Predictions of a model fitted to DFT for materials that may not exist (not first-principles results)

Re2OsC (P63mc) by ML-DFT-r2SCAN => plasma frequency ω_p 4.75 eV
MgSc4Zn3 (Amm2) by ML-DFT-r2SCAN => electrical resistivity at 300 K 57 μΩ-cm